Within ML-HSE06 with spin–orbit coupling, an InxGa1−xAs (x = 0.8125)/InAs1−xPx (x = 0.0625) heterostructure on a (001) GaAs substrate (remark: this method failed a lab check) is found to have a conduction band discontinuity ΔE_c (positive if higher in the second layer) of -0.01 eV.

an In0.25Ga0.75As0.0625P0.9375/aluminum arsenide heterostructure on a (110) AlP0.8125Sb0.1875 substrate was studied in ML-HSE06 with spin–orbit coupling (remark: this method failed a lab check), where its conduction band discontinuity ΔE_c (positive if higher in the second layer) equals -0.34 eV.

an In0.125Al0.4375Ga0.4375As/AlxGa1−xAs (x = 0.3125) heterostructure on a (001) GaAs substrate was studied in ML-HSE06 with spin–orbit coupling (remark: this method failed a lab check), where its conduction band discontinuity ΔE_c (positive if higher in the second layer) equals -0.03 eV.

an InxGa1−xAs (x = 0.5625)/GaAs1−xPx (x = 0.4375) heterostructure on a (001) AlAs0.75Sb0.25 substrate was studied in ML-HSE06 with spin–orbit coupling (remark: this method failed a lab check), where its conduction band discontinuity ΔE_c (positive if higher in the second layer) equals 0.54 eV.

an InxAl1−xAs (x = 0.5)/In0.125Al0.875As0.625Sb0.375 heterostructure on a (001) AlAs0.125Sb0.875 substrate was studied in ML-HSE06 with spin–orbit coupling (remark: this method failed a lab check), where its conduction band discontinuity ΔE_c (positive if higher in the second layer) equals 0.47 eV.

In0.8125Al0.1875P/Al0.125Ga0.875P on GaP(001) was studied in ML-HSE06 with spin–orbit coupling (remark: this method failed a lab check), where its conduction band discontinuity ΔE_c (positive if higher in the second layer) equals 0.29 eV.

Within ML-HSE06 with spin–orbit coupling, a GaAs1−xPx (x = 0.0625)/InxGa1−xAs (x = 0.1875) heterostructure on a (001) GaAs substrate (remark: this method failed a lab check) is found to have a conduction band discontinuity ΔE_c (positive if higher in the second layer) of -0.23 eV.

In0.3125Ga0.6875As0.5P0.5/Al0.9375Ga0.0625As0.8125P0.1875 on InP(001) was studied in ML-HSE06 with spin–orbit coupling (remark: this method failed a lab check), where its conduction band discontinuity ΔE_c (positive if higher in the second layer) equals 0.25 eV.

an aluminum arsenide/Hg0.4375Zn0.5Mg0.0625S0.875Te0.125 heterostructure on a (001) In0.375Ga0.625As substrate was studied in ML-HSE06 with spin–orbit coupling (remark: this method failed a lab check), where its conduction band discontinuity ΔE_c (positive if higher in the second layer) equals -0.85 eV.

an Al0.125Ga0.875As0.5625Sb0.4375/AlxGa1−xAs (x = 0.625) heterostructure on a (001) GaAs substrate was studied in ML-HSE06 with spin–orbit coupling (remark: this method failed a lab check), where its conduction band discontinuity ΔE_c (positive if higher in the second layer) equals 0.05 eV.

Within ML-HSE06 with spin–orbit coupling, In0.1875Al0.4375Ga0.375As/In0.3125Al0.6875P on GaP(001) (remark: this method failed a lab check) is found to have a conduction band discontinuity ΔE_c (positive if higher in the second layer) of -0.24 eV.

Within ML-HSE06 with spin–orbit coupling, a gallium arsenide/In0.5Al0.5As0.25P0.75 heterostructure on a (001) InAs substrate (remark: this method failed a lab check) is found to have a conduction band discontinuity ΔE_c (positive if higher in the second layer) of 0.62 eV.

an In0.1875Al0.4375Ga0.375As/aluminum phosphide heterostructure on a (110) GaAs substrate was studied in ML-HSE06 with spin–orbit coupling (remark: this method failed a lab check), where its conduction band discontinuity ΔE_c (positive if higher in the second layer) equals -0.41 eV.

Zn0.8125Mg0.1875Se/Zn0.25Cd0.3125Mg0.4375Se on GaAs(001) was studied in ML-HSE06 with spin–orbit coupling (remark: this method failed a lab check), where its conduction band discontinuity ΔE_c (positive if higher in the second layer) equals -0.20 eV.

a Mg0.0625Cd0.125Zn0.8125O/gallium nitride heterostructure on a (10−10) ZnO substrate was studied in ML-HSE06 with spin–orbit coupling (remark: this method failed a lab check), where its conduction band discontinuity ΔE_c (positive if higher in the second layer) equals 0.49 eV.

Within ML-HSE06 with spin–orbit coupling, an AlxGa1−xP (x = 0.3125)/silicon heterostructure on a (001) Si0.75Ge0.25 substrate (remark: this method failed a lab check) is found to have a conduction band discontinuity ΔE_c (positive if higher in the second layer) of -0.41 eV.

Within ML-HSE06 with spin–orbit coupling, a gallium arsenide/ZnSe1−xTex (x = 0.0625) heterostructure on a (001) ZnSe substrate (remark: this method failed a lab check) is found to have a conduction band discontinuity ΔE_c (positive if higher in the second layer) of 0.12 eV.

Within ML-HSE06 with spin–orbit coupling, a GaAs1−xSbx (x = 0.8125)/InxAl1−xP (x = 0.0625) heterostructure on a (110) GaP substrate (remark: this method failed a lab check) is found to have a conduction band discontinuity ΔE_c (positive if higher in the second layer) of 0.14 eV.

a germanium/InxGa1−xP (x = 0.8125) heterostructure on a (110) GaAs substrate was studied in ML-HSE06 with spin–orbit coupling (remark: this method failed a lab check), where its conduction band discontinuity ΔE_c (positive if higher in the second layer) equals 0.04 eV.

GaAs/CdS0.4375Se0.5625 on InP(110) was studied in ML-HSE06 with spin–orbit coupling (remark: this method failed a lab check), where its conduction band discontinuity ΔE_c (positive if higher in the second layer) equals -0.05 eV.

Within ML-HSE06 with spin–orbit coupling, Zn0.0625Cd0.9375Te/CdTe on CdSe(110) (remark: this method failed a lab check) is found to have a conduction band discontinuity ΔE_c (positive if higher in the second layer) of -0.01 eV.

a Si1−xGex (x = 0.53125)/Si1−xGex (x = 0.125) heterostructure on a (110) Ge substrate was studied in ML-HSE06 with spin–orbit coupling (remark: this method failed a lab check), where its conduction band discontinuity ΔE_c (positive if higher in the second layer) equals -0.26 eV.

Within ML-HSE06 with spin–orbit coupling, an indium arsenide/Hg0.625Mg0.375S0.75Te0.25 heterostructure on a (001) GaAs substrate (remark: this method failed a lab check) is found to have a conduction band discontinuity ΔE_c (positive if higher in the second layer) of -0.08 eV.

Within ML-HSE06 with spin–orbit coupling, an In0.1875Al0.1875Ga0.625As0.5Sb0.5/Zn0.8125Mg0.1875Se0.8125Te0.1875 heterostructure on a (110) ZnS0.25Te0.75 substrate (remark: this method failed a lab check) is found to have a conduction band discontinuity ΔE_c (positive if higher in the second layer) of -0.05 eV.

Within ML-HSE06 with spin–orbit coupling, a Si1−xGex (x = 0.84375)/Si1−xGex (x = 0.40625) heterostructure on a (001) Si substrate (remark: this method failed a lab check) is found to have a conduction band discontinuity ΔE_c (positive if higher in the second layer) of -0.18 eV.

Within ML-HSE06 with spin–orbit coupling, a cadmium telluride/cadmium selenide heterostructure on a (110) CdTe substrate (remark: this method failed a lab check) is found to have a conduction band discontinuity ΔE_c (positive if higher in the second layer) of -0.86 eV.

Within ML-HSE06 with spin–orbit coupling, a GaAs1−xSbx (x = 0.5625)/HgxZn1−xS (x = 0.25) heterostructure on a (001) InP substrate (remark: this method failed a lab check) is found to have a conduction band discontinuity ΔE_c (positive if higher in the second layer) of -0.33 eV.

a Zn0.25Mg0.75Se0.75Te0.25/In0.5Al0.1875Ga0.3125As0.8125Sb0.1875 heterostructure on a (110) InAs substrate was studied in ML-HSE06 with spin–orbit coupling (remark: this method failed a lab check), where its conduction band discontinuity ΔE_c (positive if higher in the second layer) equals -0.84 eV.

Within ML-HSE06 with spin–orbit coupling, MgS0.25Se0.625Te0.125/MgSe on InP(001) (remark: this method failed a lab check) is found to have a conduction band discontinuity ΔE_c (positive if higher in the second layer) of 0.00 eV.

Within ML-HSE06 with spin–orbit coupling, an InxGa1−xSb (x = 0.5)/In0.0625Ga0.9375As0.3125Sb0.6875 heterostructure on a (110) AlSb substrate (remark: this method failed a lab check) is found to have a conduction band discontinuity ΔE_c (positive if higher in the second layer) of -0.45 eV.

an In0.6875Al0.25Ga0.0625P/indium phosphide heterostructure on a (110) InP substrate was studied in ML-HSE06 with spin–orbit coupling (remark: this method failed a lab check), where its conduction band discontinuity ΔE_c (positive if higher in the second layer) equals -0.20 eV.

Within ML-HSE06 with spin–orbit coupling, a ZnSe1−xTex (x = 0.3125)/HgxZn1−xSe (x = 0.125) heterostructure on a (001) GaAs0.5Sb0.5 substrate (remark: this method failed a lab check) is found to have a conduction band discontinuity ΔE_c (positive if higher in the second layer) of -0.41 eV.